Surrogate-model predictions

Within ML-hybrid DFT (HSE06), the In$_{\mathrm{Ga}}$-V$_{\mathrm{N}}$ associate in wurtzite GaN (P6$_{3}$mc) (remark: shallow levels aren't counted) is found to have an acceptor level (-/0) below E$_{c}$ of 0.01 eV. Within estimated hybrid DFT (HSE06), a vacancy of O next to interstitial Ni in wurtzite ZnO (P63mc) (remark: shallow levels aren't counted) is found to have a double donor level (+/2+) below E$_{c}$ of 1.29 eV. Within ML-hybrid DFT (HSE06), Ag on Si's site next to Be on Si's site in diamond cubic Si (Fd-3m) (remark: shallow levels aren't counted) is found to have an acceptor level (-/0) below E$_{c}$ of 0.87 eV. Within ML-hybrid DFT (HSE06), a defect pair of P on a lattice site and a vanadium interstitial defect in α-Ge (remark: shallow levels aren't counted) is found to have a double donor level (+/2+) below E$_{c}$ of 0.49 eV. Ta on Hf's site next to W on Hf's site in HfZrO4 (Pc) (an ordered alloy) was studied in ML-estimated hybrid DFT (HSE06) (remark: shallow levels aren't counted), where its double acceptor level (2-/-) below E$_{c}$ equals 0.68 eV. Within surrogate hybrid DFT (HSE06), the Be$_{\mathrm{In}}$-Mn$_{\mathrm{i}}$ associate in ZnGaInO$_{4}$ (P2/m) (ordered alloy) (remark: shallow levels aren't counted) is found to have a double donor level (+/2+) below E$_{c}$ of 1.3 eV. The Ca$_{\mathrm{B}}$-Y$_{\mathrm{B}}$ associate in zinc-blende BAs was studied in estimated hybrid DFT (HSE06) (remark: shallow levels aren't counted), where its donor level (0/+) below E$_{c}$ equals 1.39 eV. In on Ti's site next to Na on Ti's site in rutile TiO2 (P42/mnm) was studied in ML-predicted hybrid DFT (HSE06) (remark: shallow levels aren't counted), where its transition level (4-/2-) below E$_{c}$ equals 2.42 eV.